Mg2Cd2TeS3 in C2 / ML-HSEsol, of the electrons alone, at long wavelengths / birefringence Δn 0.024
Sr3ZnIrO6 in R-3c, No. 167 / ML-HSE06 / birefringence Δn 0.354
MoW2Se15S3 in P-1, No. 2 / ML-r2SCAN and r2SCAN+rVV10 / birefringence Δn 0.725
Ag4ZrS4 in I-42m / ML-HSE06 / birefringence Δn 0.054
Cs4SnGe8 in I4mm, No. 107 / ML-r²SCAN / birefringence Δn 0.059
KMg2(SO3)Cl3 in Cmc21, No. 36 / ML-r2SCAN and r2SCAN+rVV10 / birefringence Δn 0.047
Hf2ZrGeS8 in I-42m, No. 121 / ML-PBE0, of the electrons alone, at long wavelengths / birefringence Δn 0.156
laurionite-type Ba(OH)I / ML-r²SCAN / birefringence Δn 0.040
Al2Ga3Te5Ir5 in P1, No. 1 / ML-r²SCAN / birefringence Δn 0.155
K4Ta2S11 in P-1, No. 2 / ML-r2SCAN and r2SCAN+rVV10 / birefringence Δn 0.289
LaSnBO5 in P31, No. 144 / ML-r²SCAN / birefringence Δn 0.031
Ca5MgSe6 in C2/m, No. 12 / ML-HSE06 / birefringence Δn 0.000